These calculated values have been blurred a little, so none is exact.

For Li in an interfacial interstitial site of the Ge-on-Si0.25Ge0.75(001) heterostructure (incorporated dose: 0.79x10^14 at/cm2) (remark: the alloy is an ordered stand-in), the energy to transfer the dopant from the Si0.25Ge0.75 interior to the interface at the approximate DFT (r2SCAN) level of theory is about -0.05 eV.
According to approximate hybrid DFT (HSE06), the energy to transfer the dopant from the In0.5Ga0.5As interior to the interface for C_As or C_P at the In0.5Ga0.5As/InP(001) interface (incorporated dose: 1.43x10^14 at/cm2) equals 0.03 eV.
For Zn in place of Al or In at the interface of In0.5Al0.5As on InP(001) (0.72×10¹⁴ per cm²), approximate DFT (r2SCAN) gives the energy to transfer the dopant from the InP interior to the interface as about -0.03 eV.
Going by approximate DFT (r2SCAN), the energy to transfer the dopant from the GaSb interior to the interface for P in place of Sb at the interface of InAs on GaSb(001) (1.33×10¹⁴ per cm²) should be about -0.1 eV.
The value we adopt for the approximate hybrid DFT (HSE06) energy to transfer the dopant from the Al0.25Ga0.75N interior to the interface of O substituting for N at the Al0.25Ga0.75N/GaN(0001) heterointerface (incorporated dose: 2.85x10^14 at/cm2) is about -0.01 eV.
Density functional theory with approximate hybrid DFT (HSE06) puts the energy to transfer the dopant from the Si0.5Ge0.5 interior to the interface for the Si0.5Ge0.5/Si(110) heterojunction with Cu incorporated interstitially at the interface (incorporated dose: 1.19x10^14 at/cm2) (remark: the alloy is an ordered stand-in) at about -0.15 eV.
What does approximate hybrid DFT (HSE06) give for the energy to transfer the dopant from the Al0.5Ga0.5As interior to the interface of F as an interstitial at the interface of Al0.5Ga0.5As on GaAs(001) (1.56×10¹⁴ per cm²)? about -0.03 eV.
In the approximate hybrid DFT (HSE06) description of Sc_Ga or Sc_In at the In0.5Ga0.5P/GaAs(001) interface (incorporated dose: 1.56x10^14 at/cm2), the energy to transfer the dopant from the In0.5Ga0.5P interior to the interface is about 0.1 eV.
Next is Al replacing Ge or Si at the interface between Ge and the Si(111) substrate (incorporated dose: 1.95x10^14 at/cm2), where approximate hybrid DFT (HSE06) puts the segregation energy from bulk Si at about -0.61 eV.
